# ML estimates for real and hypothetical materials

| Crystal | Symmetry | System | Functional | Remark | Result |
|---|---|---|---|---|---|
| amorphous Zr14.7Nb8.6Ta7.4O69.3 | - | - | ML-r²SCAN+rVV10 | a learned potential made the glass | density 5.81 g/cm³ |
| VPd4CuGa2 | No. 123 | - | ML-DFT-r2SCAN | - | plasma frequency 3.16 eV |
| Pd3Cd2 | No. 83 | - | ML-DFT-r2SCAN | - | phonon-limited resistivity at 300 K 5.1 μΩ cm |
| K2SeCl4 | No. 139 | point defect O_Cl | an ML model of the study of a defect (r²SCAN+rVV10, against HSE06's band edges) | further charges may be stable | defect's formation energy in mid-gap, under the growth that favours it 1.48 eV |
| B2O2S | P21 | - | ML-r²SCAN+rVV10 | - | hole mass 1.83 m_e |
| a-SiO2/(Tm,La)O_x/a-HfO2 (Tm:La = 75:25 in the interlayer) | - | - | ML-DFT-r2SCAN | a learned potential made the glass; this method failed a lab check; the HfO2 is largely crystalline | threshold shift -0.359 V |
| Ba8Zr3Ta4B6O33 | No. 7 | (111) surface | ML-DFT-r2SCAN | - | ionization energy 5.10 eV |
| KCa2ReN4 | No. 31 | point defect C_N | ML-r²SCAN with HSE06 band edges | further charges may be stable | transition level above valence band (0/-1) 1.80 eV |